Estimates, from a fitted model

For each compound: ML-estimated melting point T_m [kelvins]; ML-estimated heat of formation [eV/atom]
Pr26Ru8Al9 1000, -0.39
CrO4 320, -1.1
CaMn3 1300, -0.02
K3Sb11 700, -0.21
Al2SiSe 1400, -0.44
PbPF7 610, -2.7
Bi2S2Cl3 (#199) 700, -0.72
Na2TiO3 1300, -2.7
CsCuI3 710, -0.9
tungsten tetrafluoride (WF4) 700, -2.4
Bi3PSe3 820, -0.23
CdGa2GeS6 (#146) 1200, -0.79
KCuGeS3 930, -0.78
CeSn (#225) 1800, -0.8
Sr2Eu3SiO3 1900, -2.3
Cr3Bi2S2 1200, -0.42
LiNi 990, -0.05
Zn0.02Mn0.98Ga2Se4 1300, -0.79
CsNaH4F6 400, -2.2
TiAlVO6 1600, -3.0
Cs3Bi7SBr22 690, -1.0
Li3PrCl6 810, -2.4
Eu0.04Gd2.96Al5O12 2200, -3.6
Li2Au 920, -0.40